Estimates from a network trained on simulations for materials that may not exist

Formula, Space group, System, Method, Remark, Result
Te80Sb12Ge4S4 glass, -, -, ML-r2SCAN+rVV10, a learned potential made the glass, tensile modulus 20 GPa
glassy Ga49Lu23Sb18Ge10, -, -, ML-r2SCAN+rVV10, a learned potential made the glass, dens. 7.7 g/cm³
ThSe(100) (Fm-3m) contact to BaO(100) (Fm-3m), -, -, ML-r2SCAN+rVV10 with HSE06 band edges, this method failed a lab check, n-type SBH -0.2 eV
Zr0.52Ti0.32B0.16O1.17N0.5 glass, -, -, ML-r²SCAN, a learned potential made the glass, ε(0) 26
TiO2, "P321, no. 150", "O_Ti–Ti_O double antisite, charge: 0", ML-r²SCAN, -, site-exchange energy for two neighboring atoms 10.5 eV
amorphous Ti44Ta35B21, -, -, ML-r²SCAN, a learned potential made the glass; the modulus is about 15% above a fully relaxed glass's, tensile modulus 144 GPa
(001) Cu16B16PoS31 surface, "P2, no. 3", -, ML-r²SCAN, -, surface formation energy 0.5 J m⁻²
Ni5Y5Si, "Cmcm, no. 63", -, ML-r²SCAN, -, shear modulus of elasticity 31 GPa
Ga2InAs3, "P3m1, no. 156", -, ML-r2SCANh, -, static dielectric constant κ 14
Hg3Pr5, "P4/mmm, no. 123", -, ML-r²SCAN, -, ħω_p 3.0 eV
monolayer TiS3 on Ru(10-10), -, -, ML-r2SCAN+rVV10, -, unrelaxed work of separation W_sep 4.4 J m⁻²
Ta2Co on H-terminated diamond(111), -, -, ML-r2SCAN with HSE06 band edges, this method failed a lab check, n-type SBH 4.4 eV